Learned estimates of DFT results:

We ran ML-r2SCANh on GeC (space group P6₃/mmc, hexagonal) and found that its static relative permittivity is 11.6.